# Output of a DFT surrogate for materials that may not exist

| formula | symmetry | functional | remark | predicted band gap [eV] |
|---|---|---|---|---|
| Al6Cd2Ga4Se3I20 | P1, no. 1 | ML-HSE06 | - | 3.14 |
| NaAsH2Se2 | C2/m, no. 12 | ML-HSE06 | - | 2.37 |
| LaCO4 | P-1 | ML-HSE06+D3 | - | 5.54 |
| Li2Tl2US4 | C2/m, no. 12 | ML-HSE06 | - | 2.28 |
| BaEuF4 | R-3m | ML-HSE06 | - | 2.47 |
| Pr2GaSe | Cmcm, no. 63 | ML-HSE06 | 4f levels left out | 0.00 |
| K2ZrTe2 | P-3m1, no. 164 | ML-HSE06+D3 | - | 0.00 |
| Ca2InCoO7 | Cm, no. 8 | ML-HSE06 | - | 1.71 |
| K4Ho3GdTe8 | R-3m | ML-HSE06 | 4f levels left out | 1.98 |
| Sr3GeS4 | Pmn2_1, no. 31 | ML-HSE06 | - | 2.80 |
| SrY3HfN5 | C2/m, no. 12 | ML-HSE06 | - | 1.11 |
| MnSnSe4 | P2/m | ML-HSE06 | - | 0.00 |
| LaNiBi | I4_1md, no. 109 | ML-HSE06 | - | 0.00 |
| Dy3Sb5O12 | I-43m, no. 217 | ML-HSE06 | 4f levels left out | 4.30 |
| Ag5Ta4O12 | F-43m, no. 216 | ML-HSE06 | - | 0.00 |
| C11H14P5 | I-43m, no. 217 | ML-HSE06 | - | 4.53 |